Rough figures, taken from calculations and perturbed at random

Q: What does approximate HSE give for a lithium–sulfur defect pair (Li_Ga–S_O) in beta-Ga2O3 (remark: Li_Ga–S_O(+6) may not be converged; S_O(+4) may not be converged; the host may rearrange around S_O(+4))?
A: The binding energy Eb (Li_Ga (q = +1) + S_O (q = +4) + h⁺ -> (Li_Ga-S_O) (q = +6), > 0 is attractive) is 5.72 eV.

Task: estimate the approximate HSE result for interstitial cobalt diffusion in Si2N2O (space group Cmc2_1) (orthorhombic, neutral, unpaired electrons: 1).
Answer: migration barrier along [0 0 1] 0.7 eV

Task: estimate the approximate HSE result for an aluminum–yttrium defect pair (Al_Hf–Y_Hf) in ferroelectric orthorhombic HfO2.
Answer: binding energy Eb (Al_Hf (q = -1) + Y_Hf (q = -1) -> (Al_Hf-Y_Hf) (q = -2), > 0 is attractive) -0.03 eV

Task: estimate the approximate HSE result for Ga on Al's site next to Hf on Al's site in alpha-Al2O3 (space group R-3c).
Answer: binding energy Eb (Ga_Al (q = 0) + Hf_Al (q = +1) -> (Ga_Al-Hf_Al) (q = +1), > 0 is attractive) 0.48 eV